# Machine-learning estimates for known or invented materials (not simulated directly)

Within ML-r²SCAN+U shifted to the HSE06 gap, Fe₂K₃Ni₄O₁₆Si₂ [P6₃] is found to have a direct absorption onset at α = 1 μm⁻¹ of 1.93 eV.
Within ML-r²SCAN+rVV10 shifted to the HSE06 gap, Br₆SnTl₂ [Fm-3m] is found to have a direct absorption onset at α = 1 μm⁻¹ of 2.76 eV.
BaGeO₉Si₃ [P-6c2] was studied in ML-r²SCAN shifted to the HSE06 gap, where its direct absorption onset at α = 1 μm⁻¹ equals 7.02 eV.
Ac₂O₄ [C2/m] was studied in ML-r²SCAN shifted to the HSE06 gap, where its direct absorption onset at α = 1 μm⁻¹ equals 5.48 eV.
F₆SSnZn [P6₃/mmc] was studied in ML-r²SCAN+U shifted to the HSE06 gap, where its direct absorption onset at α = 1 μm⁻¹ equals 4.56 eV.
Within ML-r²SCAN+U shifted to the HSE06 gap, ordered Sn₀.₅Ge₀.₅ScO₃ [R3] is found to have a direct absorption onset at α = 1 μm⁻¹ of 3.79 eV.
C12H28Hf2O4Pd [P-1] was studied in ML-r²SCAN+rVV10 shifted to the HSE06 gap, where its direct absorption onset at α = 1 μm⁻¹ equals 4.47 eV.
OSiTe [I2₁2₁2₁] was studied in ML-r²SCAN shifted to the HSE06 gap, where its direct absorption onset at α = 1 μm⁻¹ equals 2.62 eV.
As₂Ga₄GeTe [R-3] was studied in ML-r²SCAN+rVV10 shifted to the HSE06 gap, where its direct absorption onset at α = 1 μm⁻¹ equals 1.13 eV.
Within ML-r²SCAN shifted to the HSE06 gap + SOC, Br₄CsOPa [C2/m] is found to have a direct absorption onset at α = 1 μm⁻¹ of 3.64 eV.
FrH₃K₂ [P-3m1] was studied in ML-r²SCAN shifted to the HSE06 gap, where its direct absorption onset at α = 1 μm⁻¹ equals 3.43 eV.
BiCl₆Rb₃ [P4₂/m] was studied in ML-r²SCAN+rVV10 shifted to the HSE06 gap, where its direct absorption onset at α = 1 μm⁻¹ equals 4.95 eV.
Cs3Ni2F7 [I4/mmm] was studied in ML-r²SCAN+U shifted to the HSE06 gap, where its direct absorption onset at α = 1 μm⁻¹ equals 6.41 eV.
Within ML-r²SCAN+rVV10 shifted to the HSE06 gap, Te₂P₂H₁₆C₁₁Se [P2/c] is found to have a direct absorption onset at α = 1 μm⁻¹ of 2.96 eV.
Within ML-r²SCAN shifted to the HSE06 gap, TlGa2CrSe6 [Pnn2] is found to have a direct absorption onset at α = 1 μm⁻¹ of 1.61 eV.
C12H13NO5 [P21] was studied in ML-r²SCAN+rVV10 shifted to the HSE06 gap, where its direct absorption onset at α = 1 μm⁻¹ equals 4.02 eV.
Within ML-r²SCAN+U shifted to the HSE06 gap, CaCuMnMoO₆ [I4/m] is found to have a direct absorption onset at α = 1 μm⁻¹ of 2.16 eV.
ScHC2O3 [P21/c] was studied in ML-r²SCAN shifted to the HSE06 gap, where its direct absorption onset at α = 1 μm⁻¹ equals 4.29 eV.
Within ML-r²SCAN shifted to the HSE06 gap, AcCs₂LaTe₄ [P2/m] is found to have a direct absorption onset at α = 1 μm⁻¹ of 2.70 eV.
F₇GeLa [P2₁/c] was studied in ML-r²SCAN shifted to the HSE06 gap, where its direct absorption onset at α = 1 μm⁻¹ equals 8.93 eV.
AlBiIn₂S₆ [C2/c] was studied in ML-r²SCAN shifted to the HSE06 gap + SOC, where its direct absorption onset at α = 1 μm⁻¹ equals 2.16 eV.
CsLi₂Se₄V [I-42m] was studied in ML-r²SCAN+rVV10 shifted to the HSE06 gap, where its direct absorption onset at α = 1 μm⁻¹ equals 2.16 eV.
Within ML-r²SCAN shifted to the HSE06 gap + SOC, Al₂Cl₈CsTl [R-3] is found to have a direct absorption onset at α = 1 μm⁻¹ of 5.74 eV.
Within ML-r²SCAN+rVV10 shifted to the HSE06 gap, CsLaMgSe₃ [P-1] is found to have a direct absorption onset at α = 1 μm⁻¹ of 3.55 eV.
Within ML-r²SCAN+rVV10 shifted to the HSE06 gap, CsGdMnS₃ [P1] is found to have a direct absorption onset at α = 1 μm⁻¹ of 3.15 eV.
Bi₄GeO₈ [Pnma] was studied in ML-r²SCAN shifted to the HSE06 gap, where its direct absorption onset at α = 1 μm⁻¹ equals 3.81 eV.
BiLaMn [F-43m] was studied in ML-r²SCAN shifted to the HSE06 gap, where its direct absorption onset at α = 1 μm⁻¹ equals 1.22 eV.
CrFS₂ [R3m] was studied in ML-r²SCAN+rVV10 shifted to the HSE06 gap, where its direct absorption onset at α = 1 μm⁻¹ equals 2.23 eV.
Rb3Cd2PuO6 [C2/m] was studied in ML-r²SCAN+U shifted to the HSE06 gap, where its direct absorption onset at α = 1 μm⁻¹ equals 3.29 eV.
F₆K₂NiRh [I4/mmm] was studied in ML-r²SCAN+U shifted to the HSE06 gap, where its direct absorption onset at α = 1 μm⁻¹ equals 3.36 eV.
Within ML-r²SCAN+rVV10 shifted to the HSE06 gap, Bi₆S₁₀Sn [R32] is found to have a direct absorption onset at α = 1 μm⁻¹ of 1.60 eV.
ordered Sr₁.₂Ca₁.₈BiP [R-3c] was studied in ML-r²SCAN+rVV10 shifted to the HSE06 gap, where its direct absorption onset at α = 1 μm⁻¹ equals 1.54 eV.